## BaSb2(PO4)4 [R-3]
ML-DFT-HSE06 results
remark: without LO-TO splitting
top optical phonon: 1267 cm⁻¹